ML estimates for possibly hypothetical materials (not first-principles results).

We ran ML-r²SCAN on a-Zr–Al–B (76 at.% Zr, 17 at.% Al and 7 at.% B) (remark: a learned potential made the glass) and found that its mean bond length ⟨d⟩ is 3.100 angstrom.
We ran ML-r²SCAN+U+rVV10 on CsRbAg2Mo2Cl12 in P63, no. 173 and found that its ab-plane effective electron mass is 6.6 m_e.
We ran ML-r²SCAN+U on MnZnCr2Si2O8 in Imma and found that its largest magnetic moment from the spin density integrated over an atomic sphere is 3.98 μB.
When Rb2Cu2TeS in Pmmn is calculated with ML-r²SCAN, the slope of ln(magnetic moment) vs. ln(volume) is 0.00.
We ran ML-r²SCAN on Li2In3O4F3 in P212121, no. 19 and found that its largest longitudinal piezoelectric charge coefficient is 1.7 pC/N.
We ran ML-r²SCAN on a (010) slab of Sc2Ti2O7 in C2/m, no. 12 and found that its energy of filled surface states above the top of the valence band is 0.300 eV.
When Mg8Nb2Fe2P9N3 in C2, no. 5 is calculated with ML-r²SCAN, the total density of states (TDOS) at E_F is 0.126 per eV per atom.
When Zn3PtHf4 in P-6m2 is calculated with ML-r²SCAN, the phonon free energy F_ph(50 K) is 21.9 meV/atom.
When Cs5BaBr6 in C2/m, no. 12 is calculated with ML-r²SCAN+rVV10, the atomic volume is 46.0 Å3/atom.
We ran ML-r²SCAN on Au3In2Sn2 in R3, no. 146 and found that its reflectance at 650 nm is 76.7 %.
When V2Al in Pnma, no. 62 is calculated with ML-r²SCAN, the ε_2 at 633 nm is 25.7.
When KLiTa4Te3 in P4/mmm, no. 123 is calculated with ML-r²SCAN, the modulus of elasticity is 48.5 GPa.